Machine-learning estimates for known or invented materials

Compound; Space group; Functional; Remark; Result
zinc metatitanate (ZnTiO3); Pnma; ML-r2SCAN; -; direction-averaged coefficient of linear thermal expansion (CLTE) at 300 K 10.4 ppm/K
cubic Rh(111) on hexagonal C(0001); -; ML-r²SCAN+rVV10; this method failed a lab check; interfacial work of separation 0.74 J m⁻²
Cl2Ge2Sr; C2/m; ML-HSE06; -; predicted bandgap 0.50 eV
a-B0.643C0.125N0.232:H (44 at.% H, density 1.741 g/cm³); -; ML-r²SCAN+rVV10; a learned potential made the glass; formation energy per atom (E_form) -0.26 eV/atom